Machine-learning estimates, not calculations

According to ML-r²SCAN+rVV10, cubic TiC(100)/orthorhombic CaCl₂(100) (remark: this method failed a lab check: work of separation) has an ideal work of separation of 0.23 J/m².

At the ML-r²SCAN+rVV10 level, cubic SrF₂(111)/rhombohedral Sr₃P₂O₈(0001) shows an ideal work of separation of 0.38 J/m².

According to ML-r²SCAN+rVV10, δ-ZnCl₂(110)/orthorhombic TcP₃(100) has an ideal work of separation of 0.68 J/m².

At the ML-r²SCAN+rVV10 level, I-4 Ti3Ge(110) on P63/mcm Ti5Si3(10-10) shows an ideal work of separation of 3.8 J/m².

At the ML-r²SCAN+rVV10 level, cementite-type Cr₃C(011)/hexagonal Nb₄AlC₃(0001) shows an ideal work of separation of 4.95 J/m².

At the ML-r²SCAN+rVV10 level, rhombohedral Bi(011̄2)/monoclinic BaBiO₃(101̄) (remark: this method failed a lab check: work of separation) shows an ideal work of separation of 0.92 J/m².

According to ML-r²SCAN+rVV10, cubic MgAu(111)/cubic HoTl(111) has an ideal work of separation of 2.2 J/m².

According to ML-r²SCAN+rVV10, cubic La(111)/cubic ScAl₃(110) has an ideal work of separation of 2.29 J/m².

At the ML-r²SCAN+rVV10 level, cubic Ir(100)/rhombohedral Ti₅Al₂C₃(0001) shows an ideal work of separation of 6.84 J/m².

At the ML-r²SCAN+rVV10 level, cubic RbGeI₃(100)/cubic AlAs(110) shows an ideal work of separation of 0.55 J/m².

According to ML-r²SCAN+rVV10, I4/mcm TiSb2(110) on P4/mmm NbIr(101) has an ideal work of separation of 2.99 J/m².

At the ML-r²SCAN+rVV10 level, orthorhombic YSi(001)/tetragonal PbTiO₃(100) (remark: this method failed a lab check: work of separation) shows an ideal work of separation of 1.99 J/m².